Estimated by a model fitted to DFT

Q: What does ML-predicted HSE06 give for Sb on Si's site next to interstitial O in 4H-SiC in P63mc (remark: shallow levels aren't counted)?
A: The (+/-) thermodynamic transition level above the valence band edge is 1.99 eV.

Task: estimate the surrogate HSE06 result for an Al–Sr defect pair (Al(Hf)–Sr(Hf)) in m-HfO2.
Answer: pair binding energy (energy cost of separating the pair) for Al(Hf)^- + Sr(Hf)^0 ⇌ (Al(Hf)–Sr(Hf))^- 1.77 eV

Task: estimate the ML-HSE06 result for B on Ga's site next to Y on Ga's site in beta-Ga2O3 in C2/m (remark: shallow levels aren't counted).
Answer: (+/0) thermodynamic transition level above the valence band edge 0.66 eV

Q: What does ML-predicted HSE06 give for Ga on Zn's site next to Te on O's site in InGaZnO4 in P2/m (an ordered alloy)?
A: The pair binding energy (energy cost of separating the pair) for Ga(Zn)^+ + Te(O)^0 ⇌ (Ga(Zn)–Te(O))^+ is 0.16 eV.

Q: What does ML-estimated HSE06 give for a C–C defect pair (C(Ge)–C(Si)) in zincblende Si0.5Ge0.5 (alloy in an ordered configuration)?
A: The pair binding energy (energy cost of separating the pair) for C(Ge)^0 + C(Si)^0 + 2 e⁻ ⇌ (C(Ge)–C(Si))^2- is -0.39 eV.

Task: estimate the ML-predicted HSE06 result for a Mg–F defect pair (Mg(Zn)–F(i)) in OZn (remark: shallow levels aren't counted).
Answer: (0/-) thermodynamic transition level above the valence band edge 0.61 eV

Task: estimate the ML-estimated HSE06 result for a Be–Ga defect pair (Be(Sn)–Ga(Sn)) in cassiterite (O2Sn) (remark: shallow levels aren't counted).
Answer: (+/0) thermodynamic transition level above the valence band edge 0.54 eV

Task: estimate the surrogate HSE06 result for a Co–H defect pair (Co(i)–H(i)) in cubic diamond (C) (remark: shallow levels aren't counted).
Answer: (2+/+) thermodynamic transition level above the valence band edge 0.02 eV

Task: estimate the ML-estimated HSE06 result for Mg on Si's site next to a vacancy of Si in alpha-quartz SiO2 in P3221.
Answer: pair binding energy (energy cost of separating the pair) for Mg(Si)^2- + V(Si)^2- ⇌ (Mg(Si)–V(Si))^4- -1.12 eV

Task: estimate the estimated HSE06 result for Ga on Si's site next to Sn on Si's site in HfSiO4 in I41/amd.
Answer: pair binding energy (energy cost of separating the pair) for neutral defects 0.08 eV

Task: estimate the estimated HSE06 result for a Ga–Sc defect pair (Ga(P)–Sc(In)) in InP (remark: shallow levels aren't counted).
Answer: (+/0) thermodynamic transition level above the valence band edge 0.57 eV

Q: What does ML-estimated HSE06 give for Li on Al's site next to interstitial Ni in alpha-Al2O3 in R-3c?
A: The pair binding energy (energy cost of separating the pair) for Li(Al)^2- + Ni(i)^+ ⇌ (Li(Al)–Ni(i))^- is 1.53 eV.

Q: What does ML-HSE06 give for a La–K defect pair (La(W)–K(i)) in tungstenite (S2W) in P63/mmc, no. 194?
A: The pair binding energy (energy cost of separating the pair) for La(W)^- + K(i)^+ ⇌ (La(W)–K(i))^0 is 0.6 eV.

Task: estimate the ML-predicted HSE06 result for interstitial N diffusion in MgO (q = +3).
Answer: migration barrier 1.37 eV

Q: What does ML-estimated HSE06 give for a N–O defect pair (N(i)–O(i)) in GaN (remark: shallow levels aren't counted)?
A: The (+/0) thermodynamic transition level above the valence band edge is 2.13 eV.

Q: What does estimated r2SCAN give for I migration by the vacancy mechanism in GeO2 in P42/mnm (rutile, on O's site, paired with a vacancy of O, charge +1)?
A: The migration barrier is 3.63 eV.

Q: What does ML-HSE06 give for a F–S defect pair (F(As)–S(As)) in AlAs?
A: The pair binding energy (energy cost of separating the pair) for neutral defects is 0.99 eV.

Task: estimate the estimated HSE06 result for a Mg–Sr defect pair (Mg(Sc)–Sr(Sc)) in cubic O3Sc2 in Ia-3, no. 206 (remark: shallow levels aren't counted).
Answer: (0/-) thermodynamic transition level above the valence band edge 1.2 eV

Q: What does ML-HSE06 give for a Na–Si defect pair (Na(Ga)–Si(Ga)) in CuAu-type In0.5Ga0.5As (alloy in an ordered configuration)?
A: The pair binding energy (energy cost of separating the pair) for neutral defects is 1.02 eV.

Q: What does estimated HSE06 give for As on N's site next to C on N's site in wurtzite AlN in P63mc?
A: The pair binding energy (energy cost of separating the pair) for E_F at the CBM is 0.11 eV.

Task: estimate the ML-HSE06 result for Y on Hf's site next to a vacancy of Hf in HfZrO4 in Pc (an ordered alloy) (remark: shallow levels aren't counted).
Answer: (+/0) thermodynamic transition level above the valence band edge 0.74 eV

Q: What does estimated HSE06 give for a Ga–Si defect pair (Ga(Y)–Si(O)) in cubic O3Y2?
A: The pair binding energy (energy cost of separating the pair) for Ga(Y)^0 + Si(O)^2+ ⇌ (Ga(Y)–Si(O))^2+ is 2.58 eV.

Q: What does ML-HSE06 give for Fe on Ti's site next to Mo on Sr's site in tetragonal SrTiO3 in I4/mcm (remark: shallow levels aren't counted)?
A: The (5+/4+) thermodynamic transition level above the valence band edge is 0.57 eV.

Task: estimate the ML-estimated HSE06 result for Mg on Ga's site next to Mn on Ga's site in zinc-blende GaAs in F-43m.
Answer: pair binding energy (energy cost of separating the pair) for Mg(Ga)^- + Mn(Ga)^- ⇌ (Mg(Ga)–Mn(Ga))^2- -0.25 eV